Values estimated by a neural network for real and hypothetical materials (not calculations)

monolayer BiOBr on ZrSiSe by ML-r²SCAN+rVV10 → work per unit area to rigidly separate the interface 0.22 J/m^2
2L-Nb2Te3 by ML-r²SCAN+rVV10 (remark: this method failed a lab check) → work of separation W_sep 0.369 J/m^2
amorphous Se-Ti-Ge (39 at.% Ti and 16 at.% Ge, balance Se) by ML-r²SCAN with HSE06's shift (remark: a learned potential made the glass; this method failed a lab check) → estimated Tauc-plot optical bandgap 1.96 eV
interface of AlN with Ga0.875In0.125Sb on GaN(0001) by ML-HSE06 + SOC (remark: this method failed a lab check) → valence band offset (AlN relative to In0.125Ga0.875Sb) -2.48 eV
Ge2SO [P6_322, hexagonal], neutral S-site vacancy, under sulfur-rich conditions by ML-r²SCAN+D4 → defect formation energy 2.71 eV
WRuO6 [P2/m, monoclinic] by ML-r²SCAN+rVV10 → E_f -1.56 eV per atom
amorphous indium zinc magnesium oxide (Zn/(In+Zn+Mg) = 0.24, Mg/(In+Zn+Mg) = 0.13) by ML-r²SCAN+rVV10 (remark: a learned potential made the glass) → material density 6.26 g/cc
rock-salt KF(100)/α-NdB3O6(10-1) interface by ML-r²SCAN+rVV10 (remark: this method failed a lab check) → W_sep 0.54 J/m^2
amorphous Fe41P33Al26 oxide by ML-r2SCAN (remark: a learned potential made the glass) → static dielectric constant 7.7
amorphous Si0.925B0.075:H (20 at.% H, 2.094 g/cm3) by ML-r²SCAN+rVV10 (remark: a learned potential made the glass) → energy of formation 0.25 eV per atom
HfN(100)/PdS2 monolayer contact by ML-r²SCAN+rVV10 with HSE06 band edges (remark: this method failed a lab check) → Schottky barrier height for electrons 0.96 eV
amorphous hafnium silicon aluminum oxide (Si/(Hf+Si+Al) = 0.38, Al/(Hf+Si+Al) = 0.15) by ML-r²SCAN+rVV10 (remark: a learned potential made the glass) → Young's modulus E 106 GPa
FeZn4Se5 (0 0 1) [Cm, monoclinic] by ML-r²SCAN+rVV10 → valence band maximum below the vacuum level 5.20 eV
Mo2VSc2TlO12 [C2/c, monoclinic] by ML-r2SCAN → estimated band gap 2.71 eV
amorphous Te90W10 oxide by ML-r²SCAN+rVV10 (remark: a learned potential made the glass) → energy of formation -1.23 eV per atom
interface of Na0.5K0.5NbO3 with Pb0.5Ba0.5TiO3 on BaSnO3(001) by an ML model of a dielectric-dependent hybrid + SOC (remark: this method failed a lab check) → valence band offset (K0.5Na0.5NbO3 relative to Ba0.5Pb0.5TiO3) -0.36 eV